Estimated by a model fitted to DFT

formula & space group & case & method & remark & result \\
\hline
beta-Ga2O3 & C2/m & S_O-C_i pair & surrogate HSE06 & shallow levels aren't counted & distance of the +2/+1 level below the conduction band 1.73 eV \\
monoclinic HfO2 & - & H atom at an interstitial site beside a Ti atom occupying a Hf site & ML-estimated HSE06 & shallow levels aren't counted & +1/0 ionization level above the VBM 3.36 eV \\
zinc-blende AlAs & - & Re_Al-V_As complex & ML-predicted HSE06 & shallow levels aren't counted & +1/0 level relative to the VBM 1 eV \\
Pt & - & vacancy-mediated Na_Pt (V_Pt partner), fcc & surrogate r2SCAN & - & migration enthalpy 1.76 eV \\
wurtzite GaN & - & B on the Ga site next to Ni on the Ga site & ML-estimated HSE06 & shallow levels aren't counted & transition level above valence band (0/-1) 1 eV \\
hafnon, HfSiO4 & - & Si vacancy paired with Lu substituting for Hf at nearest-neighbour distance & ML-predicted HSE06 & shallow levels aren't counted & +1/0 ionization level above the VBM 0.45 eV \\
cubic Y2O3 & Ia-3 & Na occupying one Y site next to the N_O substitutional defect & ML-estimated HSE06 & - & stabilization energy of the pair in N_O(+4) + Na_Y(-1) → N_O–Na_Y(+3) 2.98 eV \\
ZrO2 & - & interstitial Mg atom in the +2 charge state, tetragonal & ML-predicted HSE06 & - & activation energy for migration 2.09 eV \\
Si & Fd-3m & diffusing Ta interstitials [-1], diamond-cubic & ML-estimated r2SCAN & - & rate-limiting migration barrier 2.16 eV \\
Hf0.5Zr0.5O2 in hafnia's polar orthorhombic form, with Hf and Zr in alternate (001) planes & - & nearest-neighbour configuration of the F_i defect and the N_O substitutional defect & ML-estimated HSE06 & - & binding energy (positive if they attract) (Fermi level at the host's own trapped hole's level) 0.86 eV \\
2H-MoS2 & - & Mg on the Mo site next to S replacing a Mo atom & surrogate HSE06 & - & binding energy (positive if they attract) (Fermi level at the conduction band's bottom) -0.13 eV \\
rhombohedral LaAlO3 & - & Mo_Al-Be_i complex & estimated HSE06 & - & binding energy of the +3 complex -0.08 eV \\